Output of a DFT surrogate for real and hypothetical materials:

We ran an ML model of a dielectric-dependent hybrid+SOC on the Y₀.₅Bi₀.₅ScO₃/SrZrO₃ heterojunction grown on KNbO₃(001) (remark: this method failed a lab check) and found that its conduction band offset of the second layer with respect to the first layer is 0.32 eV. When β-Al0.5In0.25Ga1.25O3/β-AlGaO3 on β-Al0.75Ga1.25O3(010) is calculated with an ML model of a dielectric-dependent hybrid+SOC (remark: this method failed a lab check), the conduction band offset of the second layer with respect to the first layer is 0.95 eV. When the β-AlGaO₃/β-Al₁.₅In₀.₂₅Ga₀.₂₅O₃ heterojunction grown on β-Al₀.₂₅Lu₁.₇₅O₃(010) is calculated with an ML model of a dielectric-dependent hybrid+SOC (remark: this method failed a lab check), the conduction band offset of the second layer with respect to the first layer is -0.06 eV. We ran an ML model of a dielectric-dependent hybrid+SOC on the NaTaO₃/LaGaO₃ heterojunction grown on La₀.₅Bi₀.₅Ga₀.₇₅In₀.₂₅O₃(001) (remark: this method failed a lab check) and found that its conduction band offset of the second layer with respect to the first layer is 1.50 eV. We ran an ML model of a dielectric-dependent hybrid+SOC on the Ca₀.₅Pb₀.₅Zr₀.₅Sn₀.₅O₃/KNbO₃ heterojunction grown on KNbO₃(001) (remark: this method failed a lab check) and found that its conduction band offset of the second layer with respect to the first layer is -2.35 eV. We ran an ML model of a dielectric-dependent hybrid+SOC on the CaZr₀.₅Hf₀.₅O₃/CaSnO₃ heterojunction grown on BaHf₀.₂₅Ti₀.₇₅O₃(001) (remark: this method failed a lab check) and found that its conduction band offset of the second layer with respect to the first layer is -2.04 eV. When the LaGa₀.₇₅Sc₀.₂₅O₃/KTaO₃ heterojunction grown on Sr₀.₅Pb₀.₅Zr₀.₇₅Ge₀.₂₅O₃(001) is calculated with an ML model of a dielectric-dependent hybrid+SOC (remark: this method failed a lab check), the conduction band offset of the second layer with respect to the first layer is -2.58 eV. We ran an ML model of a dielectric-dependent hybrid+SOC on the β-Al₀.₇₅In₀.₂₅GaO₃/β-Al₀.₇₅Ga₁.₂₅O₃ heterojunction grown on β-Al₁.₅In₀.₂₅Ga₀.₂₅O₃(001) (remark: this method failed a lab check) and found that its conduction band offset of the second layer with respect to the first layer is 0.26 eV.